Surrogate-model predictions for real and hypothetical materials (not simulated directly).

Q: What does ML-r2SCAN give for a neutral gold monovacancy in HfAuIr2 (P63/mmc, hexagonal) (Au-rich)?
A: The formation energy is 1.17 eV.